Calculated results with some random noise added

Q: What does approximate HSE06 give for C on O's site next to a vacancy of O in baddeleyite-type HfO2?
A: The pair binding energy (C_O(-2) + v_O(+1) → C_O–v_O(-1)) is 0.87 eV.